Learned estimates of DFT results for materials that may not exist (not calculations):

Ba2(AsO4)Cl (space group Pbcm) by ML-r²SCAN → effective mass of electrons along the crystallographic c axis 0.51 m_e
cubic GeTe(100)/rhombohedral Al2O3(0001), fit 2 by ML-r2SCAN+rVV10 with HSE06 band edges → band offset CBM(film) − CBM(substrate) -4.54 eV
Ag4GaIn4Hf4N3 (space group P3m1, no. 156) by ML-r²SCAN → lowest plasmon energy 12.6 eV
CrSrF6 (space group P222, no. 16) by ML-r2SCAN+U+rVV10 shifted to the HSE06 gap → Abbe value 29.6